{"formula": "monoclinic SrCa₈Ni₂", "sg": "C2/m", "xc": "ML-r²SCAN", "heat of formation [eV/atom]": 0.03}
{"formula": "monoclinic Be₂Ge₂As₃Sb(221̄) surface", "sg": "C2", "xc": "ML-r²SCAN", "γ_surf [J/m^2]": 0.89}
{"formula": "Cu(111) on Na2O(110) (antifluorite structure)", "xc": "ML-r2SCAN+rVV10 with HSE06 band edges", "n-type barrier height [eV]": 0.97}
{"formula": "monoclinic Hf₁₂Ag₃As₄BrN₁₂F₃₅(001) surface", "sg": "C2/m", "xc": "ML-r2SCAN+rVV10", "γ_surf [J/m^2]": 0.21}